Estimates, from a fitted model

Columns: ML-estimated formation enthalpy [eV per atom]; ML-estimated Young's modulus [GPa]
VSn3 = -0.07, 110
ScCe = -0.09, 46
KSb3 (I4/mcm) = -0.24, 25
Ru0.05Co0.95Si = -0.49, 290
Fe4SiO4 = -1.68, 150
Ti0.6Nb0.4N = -1.59, 440
NiAu2Cl8 = -0.49, 22
Li2Cd2O3 = -1.61, 110
EuAu = -0.84, 52
TaAl2 = -0.27, 220
Pd2P = -0.52, 64
GdBa2Br4OF17 = -2.24, 24
TaCd3 (Pm-3m) = 0.15, 130
Ti4Rh = -0.36, 140
MgPb3F8 (Fm-3m) = -2.68, 64
HfGe3 = -0.43, 180
Zr3Cd3PtO11 = -2.47, 170
O4F3 = -0.11, 13
AlBi2Se3Br9 = -0.73, 17
Na12In2Sn3Cl30 = -1.65, 17
SiTeCl = -0.64, 20
Ba2YCa3O7 = -3.28, 140
Ce0.8Nd0.2Te1.95 = -1.46, 70
CaEu2Ge3O10 = -2.71, 130